{"formula": "Y(0001)/monolayer WSSe (S side down)", "xc": "ML-r2SCAN+rVV10", "Wad (unrelaxed) [J/m²]": 2.24}
{"formula": "amorphous In₁₃Ge₄₃Te₄₄", "xc": "ML-r2SCAN+rVV10", "remark": "a learned potential made the glass", "E [GPa]": 34.8}
{"formula": "As16 Cd7 Mg1 Sn8", "sg": "No. 82", "xc": "ML-r2SCANh", "estimated energy band gap [eV]": 0.54}
{"formula": "As1 Ga1 In1 P1 S1 Zn1", "sg": "No. 2", "xc": "ML-r2SCAN+D4", "bulk elastic modulus [GPa]": 67}
{"formula": "Sr₂SnO₄ (distrontium stannate)", "sg": "No. 64", "case": "(110) slab, from the bulk band edges", "xc": "ML-HSE06", "valence band maximum below the vacuum level [eV]": 6.64}
{"formula": "TiC(100)/monolayer WSi₂N₄", "xc": "ML-r2SCAN+rVV10", "Wad (unrelaxed) [J/m²]": 0.40}
{"formula": "Mo2 Ni2 Pd1", "sg": "No. 127", "case": "(301) slab", "xc": "ML-RPBE", "RPBE-calculated hydrogen adsorption energy ΔE_H* [eV]": -0.64}
{"formula": "Ba2 O5 U1", "sg": "No. 15", "xc": "ML-HSE06", "estimated energy band gap [eV]": 4.11}